KNb0.5Sb0.5O3/SrHfO3 on BaTiO3(001)
functional: an ML model of a dielectric-dependent hybrid + SOC
remark: this method failed a lab check
electron barrier from the first layer into the second layer: 1.95 eV

β-Al₀.₂₅In₀.₅Ga₁.₂₅O₃/β-(AlₓGa₁₋ₓ)₂O₃ (x = 0.375) heterojunction on β-Ga₂O₃(2̄01)
functional: an ML model of a dielectric-dependent hybrid + SOC
remark: this method failed a lab check
electron barrier from the first layer into the second layer: 0.63 eV

β-Al1.25In0.25Ga0.5O3/β-Al0.5Ga1.5O3 on β-Al0.25Ga1.75O3(−201)
functional: an ML model of a dielectric-dependent hybrid + SOC
remark: this method failed a lab check
electron barrier from the first layer into the second layer: -0.43 eV

LaAlₓGa₁₋ₓO₃ (x = 0.25)/Sr₀.₅Ca₀.₅Sn₀.₂₅Ti₀.₇₅O₃ heterojunction on La₀.₅Bi₀.₅Al₀.₇₅Sc₀.₂₅O₃(001)
functional: an ML model of a dielectric-dependent hybrid + SOC
remark: this method failed a lab check
electron barrier from the first layer into the second layer: -1.84 eV

YₓBi₁₋ₓLuO₃ (x = 0.5)/SrZrₓTi₁₋ₓO₃ (x = 0.75) heterojunction on SrZrO₃(001)
functional: an ML model of a dielectric-dependent hybrid + SOC
remark: this method failed a lab check
electron barrier from the first layer into the second layer: -0.65 eV

β-In0.5Ga1.5O3/β-Al0.25In0.5Ga1.25O3 on β-Ga2O3(010)
functional: an ML model of a dielectric-dependent hybrid + SOC
remark: this method failed a lab check
electron barrier from the first layer into the second layer: 0.20 eV

CaZrO₃/LaAlₓLu₁₋ₓO₃ (x = 0.75) heterojunction on SrTiO₃(001)
functional: an ML model of a dielectric-dependent hybrid + SOC
remark: this method failed a lab check
electron barrier from the first layer into the second layer: 0.49 eV

β-AlInₓGa₁₋ₓO₃ (x = 0.5)/β-Al₁.₅In₀.₂₅Ga₀.₂₅O₃ heterojunction on β-Al₀.₇₅In₀.₂₅GaO₃(001)
functional: an ML model of a dielectric-dependent hybrid + SOC
remark: this method failed a lab check
electron barrier from the first layer into the second layer: 0.75 eV

β-Al1.25In0.25Ga0.5O3/β-Al1.25Ga0.75O3 on β-Al0.5In0.25Ga1.25O3(001)
functional: an ML model of a dielectric-dependent hybrid + SOC
remark: this method failed a lab check
electron barrier from the first layer into the second layer: 0.40 eV

β-AlₓIn₁₋ₓGaO₃ (x = 0.75)/β-Al₁.₂₅In₀.₅Ga₀.₂₅O₃ heterojunction on β-Al₁.₂₅Ga₀.₇₅O₃(001)
functional: an ML model of a dielectric-dependent hybrid + SOC
remark: this method failed a lab check
electron barrier from the first layer into the second layer: -0.06 eV

SrTiO₃/SrₓPb₁₋ₓHfO₃ (x = 0.5) heterojunction on KTaO₃(001)
functional: an ML model of a dielectric-dependent hybrid + SOC
remark: this method failed a lab check
electron barrier from the first layer into the second layer: 1.01 eV

β-Al₀.₂₅In₀.₂₅Ga₁.₅O₃/β-(AlₓGa₁₋ₓ)₂O₃ (x = 0.75) heterojunction on β-Al₀.₅In₀.₅GaO₃(2̄01)
functional: an ML model of a dielectric-dependent hybrid + SOC
remark: this method failed a lab check
electron barrier from the first layer into the second layer: 0.97 eV

Ba₀.₅Sr₀.₅Hf₀.₂₅Sn₀.₇₅O₃/BaZrₓSn₁₋ₓO₃ (x = 0.75) heterojunction on Sr₀.₅Pb₀.₅HfO₃(001)
functional: an ML model of a dielectric-dependent hybrid + SOC
remark: this method failed a lab check
electron barrier from the first layer into the second layer: 1.02 eV

LaAlₓSc₁₋ₓO₃ (x = 0.5)/BaTiO₃ heterojunction on KTa₀.₇₅Nb₀.₂₅O₃(001)
functional: an ML model of a dielectric-dependent hybrid + SOC
remark: this method failed a lab check
electron barrier from the first layer into the second layer: -2.87 eV

β-(AlₓGa₁₋ₓ)₂O₃ (x = 0.375)/β-YGaO₃ heterojunction on β-Ga₂O₃(001)
functional: an ML model of a dielectric-dependent hybrid + SOC
remark: this method failed a lab check
electron barrier from the first layer into the second layer: 0.40 eV

β-AlₓY₁₋ₓGaO₃ (x = 0.5)/β-AlGaO₃ heterojunction on β-Al₀.₇₅Ga₁.₂₅O₃(2̄01)
functional: an ML model of a dielectric-dependent hybrid + SOC
remark: this method failed a lab check
electron barrier from the first layer into the second layer: 0.03 eV

β-Ga₂O₃/β-Al₀.₇₅In₀.₅Ga₀.₇₅O₃ heterojunction on β-Al₀.₅Ga₁.₅O₃(2̄01)
functional: an ML model of a dielectric-dependent hybrid + SOC
remark: this method failed a lab check
electron barrier from the first layer into the second layer: 0.15 eV

Y0.5Bi0.5ScO3/KTaO3 on PbTiO3(001)
functional: an ML model of a dielectric-dependent hybrid + SOC
remark: this method failed a lab check
electron barrier from the first layer into the second layer: -1.48 eV

AgNbO₃/SrHfₓSn₁₋ₓO₃ (x = 0.5) heterojunction on Sr₀.₅Pb₀.₅SnO₃(001)
functional: an ML model of a dielectric-dependent hybrid + SOC
remark: this method failed a lab check
electron barrier from the first layer into the second layer: 3.19 eV

KₓNa₁₋ₓTaO₃ (x = 0.5)/KTaₓSb₁₋ₓO₃ (x = 0.5) heterojunction on CaZr₀.₇₅Ti₀.₂₅O₃(001)
functional: an ML model of a dielectric-dependent hybrid + SOC
remark: this method failed a lab check
electron barrier from the first layer into the second layer: 0.83 eV

CaZr0.5Ge0.5O3/PbTiO3 on PbZr0.75Ti0.25O3(001)
functional: an ML model of a dielectric-dependent hybrid + SOC
remark: this method failed a lab check
electron barrier from the first layer into the second layer: -2.30 eV

Ca0.5Pb0.5Zr0.5Hf0.5O3/KTa0.75Nb0.25O3 on Sr0.5Pb0.5Sn0.75Ti0.25O3(001)
functional: an ML model of a dielectric-dependent hybrid + SOC
remark: this method failed a lab check
electron barrier from the first layer into the second layer: -2.07 eV

β-Ga₂O₃/β-AlGaO₃ heterojunction on β-Al₀.₇₅In₀.₂₅GaO₃(2̄01)
functional: an ML model of a dielectric-dependent hybrid + SOC
remark: this method failed a lab check
electron barrier from the first layer into the second layer: 0.83 eV

SrZrO3/BiAl0.5Y0.5O3 heterojunction, strained to SrTiO3 (001)
functional: an ML model of a dielectric-dependent hybrid + SOC
remark: this method failed a lab check
electron barrier from the first layer into the second layer: -1.40 eV